# ML estimates (not first-principles results)

crystal	symmetry	functional	remark	estimated rate of change of the minimum vertical gap with the natural logarithm of volume [eV]
triclinic Be₉H₉Br₃	No. 2	ML-r²SCAN+rVV10	-	1.21
monoclinic La₃Ge₂MoO₁₂F₃	No. 14	ML-r2SCAN	-	-0.40
triclinic C₂₀Li₁₄CdN₁₆S₂	No. 2	ML-r²SCAN+rVV10	-	0.55
triclinic YAgZnSe₃	No. 1	ML-r2SCAN	-	0.68
rhombohedral GaH₆C₄	No. 166	ML-r2SCAN	-	1.15
monoclinic KTbGeSe₄	No. 4	ML-r²SCAN+rVV10	4f levels left out	1.30
Ni4OF6	P63mc	ML-r2SCAN	-	-0.50
tetragonal Mg₂Al₃VAgO₉	No. 121	ML-r2SCAN	-	-0.08